Surrogate-model predictions for real and hypothetical materials (not first-principles results)

| Crystal | Method | Remark | Band offset CBM(second layer) − CBM(first layer) [eV] |
|---|---|---|---|
| interface of Ca0.5Pb0.5ZrO3 with LaAl0.5Y0.5O3, (001) orientation, at the in-plane lattice constant of CaGeO3 | an ML model of a dielectric-dependent hybrid + spin-orbit coupling | this method failed a lab check | 1.4 |
| interface of PbHf0.75Sn0.25O3 with BaZr0.25Sn0.75O3, (001) orientation, at the in-plane lattice constant of KTaO3 | an ML model of a dielectric-dependent hybrid + spin-orbit coupling | this method failed a lab check | 0.8 |
| interface of CaSnO3 with SrHfO3, (001) orientation, at the in-plane lattice constant of LSAT | an ML model of a dielectric-dependent hybrid + spin-orbit coupling | this method failed a lab check | 1.4 |
| interface of K0.5Na0.5Nb0.5Sb0.5O3 with CaSnO3, (001) orientation, at the in-plane lattice constant of La0.5Y0.5ScO3 | an ML model of a dielectric-dependent hybrid + spin-orbit coupling | this method failed a lab check | -0.1 |
| interface of NaSbO3 with SrSnO3, (001) orientation, at the in-plane lattice constant of LaIn0.25Y0.75O3 | an ML model of a dielectric-dependent hybrid + spin-orbit coupling | this method failed a lab check | 1.3 |
| interface of LaAl0.75Sc0.25O3 with SrTi0.25Ge0.75O3, (001) orientation, at the in-plane lattice constant of NaTaO3 | an ML model of a dielectric-dependent hybrid + spin-orbit coupling | this method failed a lab check | -1.6 |
| interface of β-Al0.5In0.25Ga1.25O3 with β-Al1.25In0.5Ga0.25O3, (010) orientation, at the in-plane lattice constant of β-Al0.5Ga1.5O3 | an ML model of a dielectric-dependent hybrid + spin-orbit coupling | this method failed a lab check | 0.1 |
| interface of β-Al1.25In0.25Ga0.5O3 with β-Al0.5In0.25Ga1.25O3, (−201) orientation, at the in-plane lattice constant of β-Al1.25In0.5Ga0.25O3 | an ML model of a dielectric-dependent hybrid + spin-orbit coupling | this method failed a lab check | -0.5 |
| interface of KNbO3 with BiLuO3, (001) orientation, at the in-plane lattice constant of PrScO3 | an ML model of a dielectric-dependent hybrid + spin-orbit coupling | this method failed a lab check | 1.7 |
| β-Ga2O3/β-AlIn0.25Ga0.75O3 on β-Al0.75Ga1.25O3(010) | an ML model of a dielectric-dependent hybrid + spin-orbit coupling | this method failed a lab check | 0.6 |
| interface of KNbO3 with SrZr0.25Ti0.75O3, (001) orientation, at the in-plane lattice constant of LaInO3 | an ML model of a dielectric-dependent hybrid + spin-orbit coupling | this method failed a lab check | 0.7 |
| interface of BaTiO3 with PbSn0.75Ti0.25O3, (001) orientation, at the in-plane lattice constant of BaZr0.5Sn0.5O3 | an ML model of a dielectric-dependent hybrid + spin-orbit coupling | this method failed a lab check | 0.6 |
| SrSnO3/LaScO3 on KNb0.75Sb0.25O3(001) | an ML model of a dielectric-dependent hybrid + spin-orbit coupling | this method failed a lab check | 2.5 |
| interface of Ba0.5Sr0.5HfO3 with CaSnO3, (001) orientation, at the in-plane lattice constant of SrTiO3 | an ML model of a dielectric-dependent hybrid + spin-orbit coupling | this method failed a lab check | -1.2 |
| interface of CaSn0.25Ti0.75O3 with SrSnO3, (001) orientation, at the in-plane lattice constant of CaSn0.25Ti0.75O3 | an ML model of a dielectric-dependent hybrid + spin-orbit coupling | this method failed a lab check | 0.0 |
| PbZr0.25Ge0.75O3/PbHf0.5Ti0.5O3 on Ba0.5Sr0.5TiO3(001) | an ML model of a dielectric-dependent hybrid + spin-orbit coupling | this method failed a lab check | 0.3 |
| interface of PbSnO3 with KTaO3, (001) orientation, at the in-plane lattice constant of SrTiO3 | an ML model of a dielectric-dependent hybrid + spin-orbit coupling | this method failed a lab check | -0.1 |
| β-Al1.5In0.5O3/β-In0.5Ga1.5O3 on β-Ga2O3(010) | an ML model of a dielectric-dependent hybrid + spin-orbit coupling | this method failed a lab check | -1.3 |
| PbTiO3/NaNbO3 on K0.5Ag0.5TaO3(001) | an ML model of a dielectric-dependent hybrid + spin-orbit coupling | this method failed a lab check | -0.2 |
| interface of β-Al1.25Ga0.75O3 with β-Al1.5Ga0.5O3, (001) orientation, at the in-plane lattice constant of β-Ga2O3 | an ML model of a dielectric-dependent hybrid + spin-orbit coupling | this method failed a lab check | 0.2 |
| interface of SrTiO3 with KTa0.75Sb0.25O3, (001) orientation, at the in-plane lattice constant of La0.5Bi0.5Al0.5Sc0.5O3 | an ML model of a dielectric-dependent hybrid + spin-orbit coupling | this method failed a lab check | 0.1 |
| interface of PbHfO3 with KTaO3, (001) orientation, at the in-plane lattice constant of PbZrO3 | an ML model of a dielectric-dependent hybrid + spin-orbit coupling | this method failed a lab check | -0.6 |
| PbZr0.25Ge0.75O3/SrGeO3 on PrScO3(001) | an ML model of a dielectric-dependent hybrid + spin-orbit coupling | this method failed a lab check | -1.5 |
| BaTi0.5Ge0.5O3/CaHf0.5Ti0.5O3 on SrTiO3(001) | an ML model of a dielectric-dependent hybrid + spin-orbit coupling | this method failed a lab check | 0.2 |
| interface of Y0.5Bi0.5ScO3 with NaSbO3, (001) orientation, at the in-plane lattice constant of SrTiO3 | an ML model of a dielectric-dependent hybrid + spin-orbit coupling | this method failed a lab check | -2.6 |
| interface of SrZr0.25Ti0.75O3 with CaZrO3, (001) orientation, at the in-plane lattice constant of Y0.5Bi0.5Sc0.5Lu0.5O3 | an ML model of a dielectric-dependent hybrid + spin-orbit coupling | this method failed a lab check | 2.0 |
| β-AlGaO3/β-Al0.5In0.5GaO3 on β-Ga2O3(−201) | an ML model of a dielectric-dependent hybrid + spin-orbit coupling | this method failed a lab check | -0.7 |
| interface of NaTa0.5Sb0.5O3 with K0.5Ag0.5TaO3, (001) orientation, at the in-plane lattice constant of La0.5Bi0.5Al0.25Sc0.75O3 | an ML model of a dielectric-dependent hybrid + spin-orbit coupling | this method failed a lab check | -0.8 |
| interface of β-AlIn0.5Ga0.5O3 with β-LuInO3, (−201) orientation, at the in-plane lattice constant of β-Al0.5In0.25Ga1.25O3 | an ML model of a dielectric-dependent hybrid + spin-orbit coupling | this method failed a lab check | 0.2 |
| β-Al0.5Ga1.5O3/β-AlIn0.5Ga0.5O3 on β-Al1.25In0.5Ga0.25O3(−201) | an ML model of a dielectric-dependent hybrid + spin-orbit coupling | this method failed a lab check | 0.0 |
| interface of β-Ga2O3 with β-Al0.25Ga1.75O3, (010) orientation, at the in-plane lattice constant of β-In0.25Ga1.75O3 | an ML model of a dielectric-dependent hybrid + spin-orbit coupling | this method failed a lab check | 0.2 |
| interface of β-In0.5Ga1.5O3 with β-AlGaO3, (−201) orientation, at the in-plane lattice constant of β-Al0.5In0.25Ga1.25O3 | an ML model of a dielectric-dependent hybrid + spin-orbit coupling | this method failed a lab check | 1.0 |